Properties predicted by machine learning (not simulated directly)

SrO-HfO2 glass (49 mol% HfO2, balance SrO) was studied in ML-r2SCAN+rVV10 (remark: a learned potential made the glass), where its formation energy equals -3.51 eV atom⁻¹. Within ML-r2SCAN+rVV10, non-crystalline Y48Sb39Ga13 (remark: a learned potential made the glass) is found to have a formation energy of -0.80 eV atom⁻¹. Within ML-r2SCAN+rVV10, amorphous Co98Zr2 oxide (remark: a learned potential made the glass) is found to have a formation energy of -1.57 eV atom⁻¹. Te65Ge24Sb11 glass was studied in ML-r2SCAN+rVV10 (remark: a learned potential made the glass), where its formation energy equals 0.05 eV atom⁻¹. Within ML-r2SCAN+rVV10, In2O3-doped HfO2 glass (22.7 mol% In2O3) (remark: a learned potential made the glass) is found to have a formation energy of -3.06 eV atom⁻¹. SiO2-In2O3-SnO2 glass (19.9 mol% SnO2 and 17 mol% In2O3, balance SiO2) was studied in ML-r2SCAN+rVV10 (remark: a learned potential made the glass), where its formation energy equals -2.39 eV atom⁻¹. Within ML-r2SCAN+rVV10, Si71Zn20Te9 glass (remark: a learned potential made the glass) is found to have a formation energy of 0.14 eV atom⁻¹. Te60S35Ge5 glass was studied in ML-r2SCAN+rVV10 (remark: a learned potential made the glass), where its formation energy equals 0.09 eV atom⁻¹. As53Se34Ge13 glass was studied in ML-r2SCAN+rVV10 (remark: a learned potential made the glass), where its formation energy equals 0.00 eV atom⁻¹. amorphous Si55Zn45 oxynitride with 50% N was studied in ML-r2SCAN+rVV10 (remark: a learned potential made the glass), where its formation energy equals -1.58 eV atom⁻¹. amorphous Si74Zn26 oxide was studied in ML-r2SCAN+rVV10 (remark: a learned potential made the glass), where its formation energy equals -2.68 eV atom⁻¹. HfO2-SrO glass (40 mol% SrO, balance HfO2) was studied in ML-r2SCAN+rVV10 (remark: a learned potential made the glass), where its formation energy equals -3.59 eV atom⁻¹. amorphous Hf57Ni43 oxide was studied in ML-r2SCAN+rVV10 (remark: a learned potential made the glass), where its formation energy equals -3.08 eV atom⁻¹. P2O5-Y2O3-La2O3 glass (31 mol% Y2O3 and 13 mol% La2O3, balance P2O5) was studied in ML-r2SCAN+rVV10 (remark: a learned potential made the glass), where its formation energy equals -3.12 eV atom⁻¹. Within ML-r2SCAN+rVV10, Bi2O3/Ga2O3-doped TeO2 glass (11 mol% Bi2O3 and 5.2 mol% Ga2O3) (remark: a learned potential made the glass) is found to have a formation energy of -1.22 eV atom⁻¹. amorphous Fe56W22B8C14 was studied in ML-r2SCAN (remark: a learned potential made the glass), where its formation energy equals 0.24 eV atom⁻¹. MgO-WO3 glass (26 mol% WO3, balance MgO) was studied in ML-r2SCAN+rVV10 (remark: a learned potential made the glass), where its formation energy equals -2.68 eV atom⁻¹. amorphous Ni40La31Ga29 was studied in ML-r2SCAN (remark: a learned potential made the glass), where its formation energy equals -0.43 eV atom⁻¹. SiO2-ZrO2 glass (31 mol% ZrO2, balance SiO2) was studied in ML-r2SCAN+rVV10 (remark: a learned potential made the glass), where its formation energy equals -3.15 eV atom⁻¹. Within ML-r2SCAN+rVV10, SiO2-In2O3 glass (31.6 mol% In2O3, balance SiO2) (remark: a learned potential made the glass) is found to have a formation energy of -2.41 eV atom⁻¹. Ta2O5-TiO2-ZrO2 glass (30.7 mol% Ta2O5 and 18.3 mol% ZrO2, balance TiO2) was studied in ML-r2SCAN+rVV10 (remark: a learned potential made the glass), where its formation energy equals -3.21 eV atom⁻¹. Within ML-r2SCAN+rVV10, amorphous Hf42Zn39Ti10Nb9 oxide (remark: a learned potential made the glass) is found to have a formation energy of -2.96 eV atom⁻¹. non-crystalline Co65Ti24B11 was studied in ML-r2SCAN (remark: a learned potential made the glass), where its formation energy equals -0.11 eV atom⁻¹. Within ML-r2SCAN, non-crystalline Ti59B36Zr5 (remark: a learned potential made the glass) is found to have a formation energy of -0.35 eV atom⁻¹. Within ML-r2SCAN+rVV10, Sb50Se38Te9Ge3 glass (remark: a learned potential made the glass) is found to have a formation energy of -0.08 eV atom⁻¹. non-crystalline Co67B33 was studied in ML-r2SCAN (remark: a learned potential made the glass), where its formation energy equals -0.02 eV atom⁻¹. Within ML-r2SCAN+rVV10, ZrO2-MgO glass (43 mol% MgO, balance ZrO2) (remark: a learned potential made the glass) is found to have a formation energy of -3.40 eV atom⁻¹. Within ML-r2SCAN+rVV10, Si0.61W0.31Ta0.08O1.38N0.65 glass (remark: a learned potential made the glass) is found to have a formation energy of -2.09 eV atom⁻¹. Si0.53B0.47O1.05N0.47 glass was studied in ML-r2SCAN+rVV10 (remark: a learned potential made the glass), where its formation energy equals -2.14 eV atom⁻¹. amorphous Si65B14Al13Ca8 oxide was studied in ML-r2SCAN+rVV10 (remark: a learned potential made the glass), where its formation energy equals -2.97 eV atom⁻¹. C64In26N10 glass (3.486 g/cm3) was studied in ML-r2SCAN+rVV10 (remark: a learned potential made the glass), where its formation energy equals 0.40 eV atom⁻¹. HfO2-ZrO2-MgO glass (36 mol% ZrO2 and 12 mol% MgO, balance HfO2) was studied in ML-r2SCAN+rVV10 (remark: a learned potential made the glass), where its formation energy equals -3.64 eV atom⁻¹.